Estimates only: a machine-learned model predicted what each named method would give, and no value below is a calculation or measurement. Some random noise has been added.

Our estimated r2SCAN estimate of the minimum segregation energy (interface minus semiconductor interior, at the most favourable site) for one iron atom in an interstitial position located at the Si(110)/CaGe boundary (remark: an idealized interface) is -1.5 eV.
We consider the Zr(0001)/Sc$_2$O$_3$(110) interface after the addition of chlorine at 2.2 atoms per nm² (remark: this method failed a lab check: a work of adhesion's change between two substrates), for which the estimated r²SCAN+rVV10 work of separation (relaxed separated slabs minus the joined interface, per unit area, with the impurity on its preferred side) is about 1.3 J m⁻².
For the total vacancy-dopant binding energy for a cluster of one Sn and three S substituted next to a vacancy in diamond-cubic Ge (Fd-3m) (remark: all defects neutral), the estimated HSE06 value is 7.23 eV.
The short answer is that the estimated HSE06 E_bind for neutral defects (positive if bound) for As_Ge-La_Ge in Ge is 1.7 eV.
Next is the Zn(0001)/corundum-structured Al$_2$O$_3$(0001) interface with 1.3e15 atoms/cm² of oxygen (remark: this method failed a lab check: a work of adhesion's change between two substrates), where estimated r²SCAN+rVV10 puts the work of separation after relaxation at 1.36 J m⁻².
